formula & space group & system & functional & remark & formation energy with Fermi level in mid gap [eV] \\
\hline
Ge2SiO6 & C2/c, No. 15 & fluorine-for-oxygen substitution (F_O), in the growth that favours it most & ML-r²SCAN with HSE06 band edges & further charges may be stable & 0.7 \\